Formula  Space group  System  Functional  Remark  Result
Gd₂ZrAlOs  Cmcm, no. 63  -  ML-r2SCAN  -  intrinsic resistivity at 300 K 86 μΩ·cm
junction between BaTi₀.₅Sn₀.₅O₃ and CaHfO₃ grown on KTaO₃(001)  -  -  an ML model of a dielectric-dependent hybrid+SOC  this method failed a lab check  valence band offset E_v(BaSn₀.₅Ti₀.₅O₃) − E_v(CaHfO₃) 0.13 eV
ZrNbPt  P4/nmm, no. 129  -  ML-r2SCAN  -  K_0 175 GPa
junction between β-AlGa₀.₇₅In₀.₂₅O₃ and β-Ga₁.₇₅In₀.₂₅O₃ grown on β-Al₁.₂₅In₀.₂₅Ga₀.₅O₃(2̄01)  -  -  an ML model of a dielectric-dependent hybrid+SOC  this method failed a lab check  conduction band offset E_c(β-In₀.₂₅Ga₁.₇₅O₃) − E_c(β-AlIn₀.₂₅Ga₀.₇₅O₃) -0.67 eV
PtSn₂O₆  Pbcn, no. 60  -  ML-HSE06  -  estimated band-gap energy 2.74 eV
junction between SrZrO₃ and LaY₀.₅Al₀.₅O₃ grown on Ba₀.₅Pb₀.₅SnO₃(001)  -  -  an ML model of a dielectric-dependent hybrid+SOC  this method failed a lab check  conduction band offset E_c(LaAl₀.₅Y₀.₅O₃) − E_c(SrZrO₃) 1.14 eV
L21 Co₂CrGa  -  -  ML-r2SCAN  -  free-carrier plasma frequency 2.87 eV
BaHg₂F₆  P3̄1m, no. 162  (101̄1) face  ML-r2SCAN  -  ionization potential 7.39 eV
K₂UIrH₆  R3̄, no. 148  -  ML-r2SCAN  -  CBM effective mass 1.16 m_e
junction between GaP₀.₉₃₇₅As₀.₀₆₂₅ and In₀.₄₃₇₅Al₀.₀₆₂₅Ga₀.₅P grown on GaAs₀.₁₂₅P₀.₈₇₅(110)  -  -  ML-HSE06+SOC  this method failed a lab check  conduction band offset E_c(In₀.₄₃₇₅Al₀.₀₆₂₅Ga₀.₅P) − E_c(GaAs₀.₀₆₂₅P₀.₉₃₇₅) -0.30 eV
K₆PdGe₂  R3̄m, no. 166  -  ML-r2SCAN  -  shear modulus 5.9 GPa
Zn₃MnTe₄  P4̄3m, no. 215  (100) face, from the bulk band edges  ML-r2SCAN  -  ionization potential 5.39 eV
SrAg2(CO3)2  P-3  -  ML-HSE06  -  estimated band-gap energy 3.80 eV
ScZr2Ag  Cmcm  -  ML-r2SCAN  -  free-carrier plasma frequency 2.50 eV
Al₃Sc(111) coating on Pt₂Si(101)  -  -  ML-r2SCAN+rVV10  this method failed a lab check  work of separation (WoS) 2.98 J m⁻²
fcc Rh  -  dilute Cu solute  ML-r2SCAN  -  solution energy E_sol (elemental solute reference) 0.30 eV
cubic Cu₃VS₄(100)/K₃N(101̄0) (P6/mmm) junction  -  -  ML-r2SCAN+rVV10 with HSE06 band edges  -  valence band offset E_v(Cu₃VS₄) − E_v(K₃N) -1.17 eV
junction between PbHf₀.₇₅Zr₀.₂₅O₃ and SrSnO₃ grown on KTaO₃(001)  -  -  an ML model of a dielectric-dependent hybrid+SOC  this method failed a lab check  valence band offset E_v(PbZr₀.₂₅Hf₀.₇₅O₃) − E_v(SrSnO₃) 1.43 eV
NZP-type PbZr₄(PO₄)₆  -  (415̄0) face, from the bulk band edges  ML-HSE06  -  ionization potential 8.88 eV
β-AlIn0.5Ga0.5O3/β-Al0.75Ga1.25O3 on β-Al1.5In0.5O3(−201)  -  -  an ML model of a dielectric-dependent hybrid+SOC  this method failed a lab check  conduction band offset E_c(β-Al₀.₇₅Ga₁.₂₅O₃) − E_c(β-AlIn₀.₅Ga₀.₅O₃) 0.24 eV
ZrSe3  P21/m  N on Se's site  ML-r2SCAN+rVV10 with HSE06 band edges  further charges may be stable  (0/1−) thermodynamic transition level above the valence band edge 0.46 eV
LiBe₄H₃(BH₄)₆  P4̄m2, no. 115  -  ML-HSE06  -  ion-clamped dielectric constant 2.38
YCo₁₂Si₆  R3̄m, no. 166  -  ML-r2SCAN  -  estimated band-gap energy 0.00 eV
NaPb₂GaBr₆  R3, no. 146  V_Ga  ML-r2SCAN+rVV10 with HSE06 band edges  further charges may be stable  (0/1−) thermodynamic transition level above the valence band edge 0.70 eV